Rough figures, taken from calculations and perturbed at random

Task: estimate the approximate HSE06 result for oxygen-site fluorine adjacent to hafnium-site lutetium in monoclinic HfO2 (P2_1/c).
Answer: binding energy of the complex for F_{O}^{+} + Lu_{Hf}^{0} → (F_{O}–Lu_{Hf})^{+} (energy cost of separating the pair) 0.61 eV

Q: What does approximate HSE06 give for arsenic-site sulfur adjacent to arsenic-site sulfur in CuAu-type In0.5Ga0.5As (ordered alloy)?
A: The binding energy of the complex for S_{As}^{+} + S_{As}^{+} → (S_{As}–S_{As})^{2+} (energy cost of separating the pair) is -0.08 eV.

Task: estimate the approximate HSE06 result for hafnium-site tungsten adjacent to hafnium-site yttrium in monoclinic ordered Hf0.5Zr0.5O2 (Pc) (ordered alloy).
Answer: binding energy of the complex for W_{Hf}^{0} + Y_{Hf}^{-} → (W_{Hf}–Y_{Hf})^{-} (energy cost of separating the pair) 0.05 eV

Q: What does approximate HSE06 give for gallium-site hafnium adjacent to oxygen-site nitrogen in β-Ga2O3?
A: The binding energy of the complex for Hf_{Ga}^{+} + N_{O}^{-} → (Hf_{Ga}–N_{O})^{0} (energy cost of separating the pair) is 0.17 eV.